Estimated by a model fitted to DFT

compound & symmetry & case & method & result \\
\hline
4H-silicon carbide & - & Y–B complex (Y(C)–B(Si)) & ML-estimated HSE06 & E_bind (positive if bound) for B(Si)′ + Y(C)′ → (B(Si)–Y(C))′′ 0.72 eV \\
wurtzite gallium nitride & - & Li–Si complex (Li(i)–Si(Ga)) & surrogate HSE06 & E_bind (positive if bound) for neutral defects -0.5 eV \\
silicon-I & - & interstitial vanadium neighboring a substitutional Sn atom & surrogate HSE06 & E_bind (positive if bound) for Fermi level in the middle of the gap 0.17 eV \\
theta-alumina & - & Te–C complex (Te(O)–C(O)) & ML-estimated HSE06 & E_bind (positive if bound) for C(O)^{•••} + Te(O)^{••} → (C(O)–Te(O))^{•••••} 0.29 eV \\
monoclinic hafnium oxide & P21/c & C–B complex (C(O)–B(Hf)) & ML-predicted HSE06 & E_bind (positive if bound) for B(Hf)′ + C(O)′′ → (B(Hf)–C(O))′′′ 0.61 eV \\
α-quartz SiO2 & P3221 & Cd on Si's site next to Ge on Si's site & surrogate HSE06 & E_bind (positive if bound) for Cd(Si)^{•} + Ge(Si)^{×} → (Cd(Si)–Ge(Si))^{•} 0.21 eV \\